Predictions of a model fitted to DFT for real and hypothetical materials (not first-principles results):

With ML-r²SCAN, we obtain for La3N2 (Fm-3m) an interband imaginary permittivity ε″ at 1.25 eV of 12.2.